crystal	space group	method	result
Nb2S4Se2W	P3m1	ML-r²SCAN+rVV10	product of resistivity and mean free path 57.5 ×10⁻¹⁶ Ω m²
Cu2TeSe	P-4m2	ML-r2SCAN meta-GGA	mean sound velocity v_m 1.62 km s⁻¹